Rough figures, taken from calculations and perturbed at random.

Method: approximate r2SCAN meta-GGA; property: upper bound for the barrier height of long-range 3-D migration; structure: Ga migration by the interstitial mechanism in AlN (P63mc, wurtzite, charge +1); value: 1.62 eV.
System: $\mathrm{Zr_{i}}$ migration in ordered crystalline InGaZnO$_4$ (charge state +4) (remark: In r2SCAN a form with the displaced host atom further from the guest, or the host further rearranged, lies up to 0.9 eV below the lowest compact form); functional: approximate r2SCAN meta-GGA; (1 0 $\bar{1}$) in-plane migration barrier (upper bound): 2.13 eV.
The approximate r2SCAN meta-GGA data give the upper bound for the barrier height of long-range 3-D migration for the arsenic–vacancy pair moving on the silicon sublattice in C54 TiSi$_2$ as 0.7 eV.
According to approximate r2SCAN meta-GGA, the upper bound for the barrier height of long-range 3-D migration for the nitrogen–vacancy pair moving on the oxygen sublattice in α-quartz SiO$_2$ (charge state -1) (remark: At the highest saddle the closed shell isn't the lowest electronic state) equals about 5.25 eV.
For $\mathrm{P_{i}}$ migration in rutile TiO$_2$ (charge state +5) (remark: In r2SCAN a form with the displaced host atom further from the guest, or the host further rearranged, lies up to 0.5 eV below the lowest compact form), the approximate r2SCAN meta-GGA upper bound for the barrier height of long-range 3-D migration is about 2.18 eV.
The approximate r2SCAN meta-GGA (0 1 0) in-plane migration barrier (upper bound) for $\mathrm{K_{i}}$ migration in polar orthorhombic HfO$_2$ (charge state +1) is 2.36 eV.
We report the approximate r2SCAN meta-GGA upper bound for the barrier height of long-range 3-D migration for $\mathrm{Ti_{i}}$ migration in ordered ferroelectric HfZrO$_4$ (charge state +2, unpaired electrons: 2) (remark: r2SCAN's barrier changed by +0.37 eV from the smaller supercell to the larger, so it may not be converged in the cell's size; If the spin changes on the way, to 0 unpaired electrons, the barrier in r2SCAN could be as low as 2.49 eV; If the spin changes on the way, to 0 unpaired electrons, the barrier in HSE06 could be as low as 2.69 eV) as about 3.38 eV.
Approximate r2SCAN meta-GGA predicts the upper bound for the barrier height of long-range 3-D migration for $\mathrm{Hf_{i}}$ migration in 4H-SiC (charge state 0) (remark: The lowest form's or the saddle's largest moves, in the smaller cell and then in HSE06, add up to over 0.8 Å, so HSE06's value is less sure) to be 2.48 eV.
The table lists the approximate r2SCAN meta-GGA upper bound for the barrier height of long-range 3-D migration for the carbon–vacancy pair moving on the nitrogen sublattice in WC-type TaN as about 6.83 eV.
The value we adopt for the approximate r2SCAN meta-GGA (0 1 0) in-plane migration barrier (upper bound) of $\mathrm{B_{i}}$ migration in ordered ferroelectric HfZrO$_4$ (charge state +3) is 1.26 eV.
The table lists the approximate r2SCAN meta-GGA upper bound for the barrier height of long-range 3-D migration for the oxygen–vacancy pair moving on the nitrogen sublattice in hexagonal BN (charge state +2) (remark: The guest and the vacancy have formal charges of one sign, so they may repel, and be kept together only by the definition; At the highest saddle the closed shell isn't the lowest electronic state) as about 6.50 eV.
In the case of $\mathrm{Li_{i}}$ migration in wurtzite ZnO (charge state +1), the upper bound for the barrier height of long-range 3-D migration from approximate r2SCAN meta-GGA is about 1.06 eV.
In the approximate r2SCAN meta-GGA description of As migration by the vacancy mechanism in BN (P63/mmc, hexagonal, on N's site, paired with a vacancy of N, charge +1), the upper bound for the barrier height of long-range 3-D migration is about 4.9 eV.
